Estimates from a network trained on simulations for materials that may not exist (not calculations)

Formula	Space group	Functional	Remark	Result
barium hexafluoridoplatinate(IV)	R-3m	ML-hybrid DFT (HSE06)	-	electronic contribution to the dielectric constant 2.60
Cs4AgAs2Cl12	P4/mmm	ML-HSEsol	-	predicted band gap E_g 0.08 eV
In0.25Al0.75N/AlN interface on a (0001) Al0.8125Ga0.1875N substrate	-	ML-HSE06 + SOC	this method failed a lab check	CBM of the second layer relative to the first layer 1.45 eV
TiNiSb2	P63/mmc	ML-DFT (r2SCAN)	-	elastic shear modulus 50 GPa